## LiFe2F7 [P21/c]
ML-r²SCAN+U results
remark: without LO-TO splitting
highest optical phonon frequency at Γ: 635 1/cm